Machine-learning estimates, not calculations

ML-estimated HSE06 predicts that La on the Hf sublattice as a nearest neighbour of the C_Hf substitutional defect in Hf0.5Zr0.5O2 in hafnia's polar orthorhombic form, with Hf and Zr in alternate (001) planes has a stabilization energy of the pair in C_Hf(-4) + La_Hf(-1) → C_Hf–La_Hf(-5) of 0.17 eV.
surrogate HSE06 gives a H atom at an interstitial site beside Y replacing an Al atom in α-Al2O3 (R-3c) a E_B (neutral) of 0.13 eV.